Machine-learning estimates for possibly hypothetical materials:

When the GaSb₀.₅₆₂₅As₀.₄₃₇₅–In₀.₂₅Al₀.₇₅As₀.₃₇₅Sb₀.₆₂₅ heterointerface, (110) orientation, at the in-plane lattice constant of GaSb is calculated with ML-HSE06 + SOC (remark: this method failed a lab check), the VBM of GaAs₀.₄₃₇₅Sb₀.₅₆₂₅ relative to In₀.₂₅Al₀.₇₅As₀.₃₇₅Sb₀.₆₂₅ is 0.36 eV.
When VAuO4 (Pnna) is calculated with ML-r2SCAN meta-GGA, the κL (avg., isotopically pure, 300 K, r2SCAN-BTE) is 5.8 W/mK.
When Ti₂ZnTe₁₆Pt₂ (I4/mmm) is calculated with ML-r2SCAN meta-GGA, the formation enthalpy is -0.31 eV/atom.
We ran ML-r2SCAN+rVV10 on NaSn₂I₅ (Cmcm) and found that its effective mass of holes is 0.43 mₑ.
When ML WSi₂N₄ supported on Pb(100) is calculated with ML-r2SCAN+rVV10, the energy per unit area to separate the interface into unrelaxed slabs is 0.28 J m-2.
We ran ML-PBEsol + SOC on Sc₄AsSe₃ (P-3m1) and found that its resistivity ρ at 300 K is 36.6 uOhm cm.
We ran ML-r2SCAN meta-GGA on BaMg₂AsN (P4/mmm) and found that its shear modulus is 50 GPa.
When amorphous SrO-Al₂O₃-SiO₂ (molar ratio 58.7:19.8:21.6) is calculated with ML-r2SCAN meta-GGA (remark: a learned potential made the glass), the per-atom formation energy is -3.19 eV/atom.